A fitted model's guesses for known or invented materials.

Calculations on CaGe3 in #63 with ML-r2SCAN meta-GGA yield a plasma frequency ω_p of 5.62 eV.

With ML-r2SCAN+rVV10, we obtain for a tetragonal ZrS(001)/tetragonal Nb5Ge3(110) stack (remark: this method failed a lab check) a work per unit area to separate the interface into two free surfaces of 2.11 J m⁻².